formula	space group	system	theory	remark	ε(+1/0) − Ev [eV]
Ge5Si11	Cm	P on Ge's site	ML-r²SCAN with HSE06 band edges	further charges may be stable	1.02
CsAgO	I4/mmm	Cl on O's site	ML-HSE06	further charges may be stable	1.92
Sc2S3 (scandium sulfide)	P-1	P substituting for S	ML-r²SCAN with HSE06 band edges	further charges may be stable	0.56
CuSi2P3	Cc	S substituting for P	ML-HSE06	further charges may be stable	0.96
BaCdTe2 (barium cadmium telluride)	I-42d	Cd self-interstitial	ML-HSE06	further charges may be stable	1.36
CaGeO3 garnet	-	O self-interstitial	ML-HSE06	further charges may be stable	1.17
C15H10O6Zn	P2/c	P substituting for C	ML-r²SCAN with HSE06 band edges	further charges may be stable	1.71
Mg2SiTe4	Pnma	Si antisite on the Mg site	ML-r²SCAN with HSE06 band edges	further charges may be stable	0.63
BaMgO2	Cmcm	N on O's site	ML-HSE06	further charges may be stable	1.13
Ba3SiO	Imma	O on Si's site	ML-HSE06	further charges may be stable	0.23
ordered Mg0.75Zn0.25Te	P-43m	vanadium substituting for Mg	ML-HSE06	further charges may be stable	0.97
ScFeO3	Imm2	O vacancy	ML-r²SCAN with HSE06 band edges	further charges may be stable	2.69
Ca2Mg6SnP6	R-3	P on Sn's site	ML-HSE06	further charges may be stable	0.84
BaZrO3 (barium zirconium oxide)	I4/mcm	Cl substituting for O	ML-r²SCAN with HSE06 band edges	further charges may be stable	4.71
WO3	Pbcn	F on O's site	ML-DD-RSH-CAM	further charges may be stable	3.51
intermetallic RbKAuBi	Pnma	Se substituting for K	ML-r²SCAN with HSE06 band edges	further charges may be stable	0.56
SrSi7P10	P1	S substituting for P	ML-r²SCAN with HSE06 band edges	further charges may be stable	1.33
In2S3 (indium sulfide)	P6_1	S antisite on the In site	ML-r²SCAN with HSE06 band edges	further charges may be stable	0.91
PdS (palladium sulfide)	P4_2/m	H substituting for S	ML-HSE06	further charges may be stable	0.77
In3CuSe5 (indium copper selenide)	I-42d	In antisite on the Cu site	ML-HSE06	further charges may be stable	1.06
BaTaF7	Pa-3	Mo on Ta's site	ML-DD-RSH-CAM	further charges may be stable	5.28
GeSi7	P-43m	N on Ge's site	ML-r²SCAN with HSE06 band edges	further charges may be stable	0.30
Mg2Si	Fm-3m	interstitial Si	ML-r²SCAN with HSE06 band edges	further charges may be stable	0.50
Ca4Nb2O9 (calcium niobium oxide)	P-3c1	Al substituting for Ca	ML-r²SCAN with HSE06 band edges	further charges may be stable	4.42
S8O	Pca21	N on O's site	ML-HSE06	further charges may be stable	0.23
Zn5Se4Te	R3m	Te on Zn's site	ML-DD-RSH-CAM	further charges may be stable	0.49
Ac2Zr2O7 (actinium zirconium oxide)	Fd-3m	Ce substituting for Ac	ML-HSE06	further charges may be stable	2.57
CaBeF4 (calcium beryllium fluoride)	I4_1/a	vacant Ca site	ML-r²SCAN with HSE06 band edges	further charges may be stable	1.28
cuprite Cu2O	-	Zn substituting for Cu	ML-DD-RSH-CAM	further charges may be stable	1.73
LiSr3OsO6 (lithium strontium osmium oxide)	C2	Os self-interstitial	ML-HSE06	further charges may be stable	1.97
Cd2SeS	P3m1	Al on Cd's site	ML-r²SCAN+rVV10 with HSE06 band edges	further charges may be stable	1.69
Sb2AsS2	C2/m	F substituting for S	ML-HSE06	further charges may be stable	0.64